Surrogate-model predictions (not calculations):

We ran ML-r2SCAN with HSE06 band edges on the InAs(110)/Ti4P3 interface (remark: this method failed a lab check) and found that its n-type barrier height is -0.4 eV.
When the diamond(111)/Ca3Au interface is calculated with ML-r2SCAN with HSE06 band edges (remark: this method failed a lab check), the n-type barrier height is 4.0 eV.
We ran ML-r2SCAN with HSE06 band edges on the AlN(000-1)/Zr3Co interface (remark: this method failed a lab check) and found that its n-type barrier height is 1.5 eV.
When the AlSb(001)/Ni3Sn4 interface is calculated with ML-r2SCAN with HSE06 band edges (remark: this method failed a lab check), the n-type barrier height is 1.0 eV.
When the AlGaAs2(001)/WIr3 interface is calculated with ML-r2SCAN with HSE06 band edges (remark: this method failed a lab check), the n-type barrier height is 0.9 eV.
We ran ML-r2SCAN with HSE06 band edges on the H-terminated diamond(110)/TiNi2Ga interface (remark: this method failed a lab check) and found that its n-type barrier height is 4.9 eV.
When the AlN(000-1)/GdB2 interface is calculated with ML-r2SCAN with HSE06 band edges (remark: this method failed a lab check; 4f levels left out), the n-type barrier height is 1.9 eV.
When the 4H-SiC(000-1)/LaZn interface is calculated with ML-r2SCAN with HSE06 band edges (remark: this method failed a lab check), the n-type barrier height is 2.2 eV.
When the BAs(001)/TiRh3 interface is calculated with ML-r2SCAN with HSE06 band edges (remark: this method failed a lab check), the n-type barrier height is 1.3 eV.
We ran ML-r2SCAN with HSE06 band edges on the Si(111)/VIr interface (remark: this method failed a lab check) and found that its n-type barrier height is 0.6 eV.
We ran ML-r2SCAN with HSE06 band edges on the 6H-SiC(000-1)/ScAl3 interface (remark: this method failed a lab check) and found that its n-type barrier height is 1.9 eV.
When Ti3Cu4 on 4H-SiC(000-1) is calculated with ML-r2SCAN with HSE06 band edges (remark: this method failed a lab check), the n-type barrier height is 1.1 eV.
When the β-Ga2O3(100)/Au5Sn interface is calculated with ML-r2SCAN with HSE06 band edges (remark: this method failed a lab check), the n-type barrier height is 0.6 eV.
We ran ML-r2SCAN with HSE06 band edges on Mo2B on AlGaAs2(110) (remark: this method failed a lab check) and found that its n-type barrier height is 0.7 eV.
When the GaN(000-1)/Mo interface is calculated with ML-r2SCAN with HSE06 band edges (remark: this method failed a lab check), the n-type barrier height is 1.1 eV.
We ran ML-r2SCAN with HSE06 band edges on the Ge(001)/Mo5Si3 interface (remark: this method failed a lab check) and found that its n-type barrier height is 0.6 eV.
When the Si(111)/Nb3Se4 interface is calculated with ML-r2SCAN with HSE06 band edges (remark: this method failed a lab check), the n-type barrier height is 0.4 eV.
We ran ML-r2SCAN with HSE06 band edges on the GaN(0001)/Ta3Sn interface (remark: this method failed a lab check) and found that its n-type barrier height is 0.5 eV.
We ran ML-r2SCAN with HSE06 band edges on the Si(001)/Ni3B interface, with Zn segregation (remark: this method failed a lab check) and found that its n-type barrier height is 0.6 eV.
We ran ML-r2SCAN with HSE06 band edges on the β-Ga2O3(-201)/CuTe interface (remark: this method failed a lab check) and found that its n-type barrier height is 1.0 eV.
When the Si(001)/Zr3Ga2 interface is calculated with ML-r2SCAN with HSE06 band edges (remark: this method failed a lab check), the n-type barrier height is 0.2 eV.
When the InAs(001)/SrSi interface is calculated with ML-r2SCAN with HSE06 band edges (remark: this method failed a lab check), the n-type barrier height is -0.7 eV.
We ran ML-r2SCAN with HSE06 band edges on Pd2As on AlGaN2(000-1) (remark: this method failed a lab check) and found that its n-type barrier height is 3.0 eV.
When the c-BN(001)/IrSn2 interface is calculated with ML-r2SCAN with HSE06 band edges (remark: this method failed a lab check), the n-type barrier height is 3.4 eV.
When ZrGe on GaSb(001) is calculated with ML-r2SCAN with HSE06 band edges (remark: this method failed a lab check), the n-type barrier height is 0.4 eV.
We ran ML-r2SCAN with HSE06 band edges on the AlP(001)/V3Pt interface (remark: this method failed a lab check) and found that its n-type barrier height is 0.7 eV.
When the InP(001)/MoNi4 interface is calculated with ML-r2SCAN with HSE06 band edges (remark: this method failed a lab check), the n-type barrier height is 0.4 eV.
We ran ML-r2SCAN with HSE06 band edges on CoIn2 on SiGe(110) (remark: this method failed a lab check) and found that its n-type barrier height is 0.7 eV.
When the Ga2AsSb(001)/ScP interface is calculated with ML-r2SCAN with HSE06 band edges (remark: this method failed a lab check), the n-type barrier height is 0.1 eV.
When the F-terminated diamond(110)/TaNi2Ga interface is calculated with ML-r2SCAN with HSE06 band edges (remark: this method failed a lab check), the n-type barrier height is 0.7 eV.
We ran ML-r2SCAN with HSE06 band edges on the SiGe(001)/Ca2N interface (remark: this method failed a lab check) and found that its n-type barrier height is 0.6 eV.
We ran ML-r2SCAN with HSE06 band edges on HfGe on InP(110) (remark: this method failed a lab check) and found that its n-type barrier height is 0.2 eV.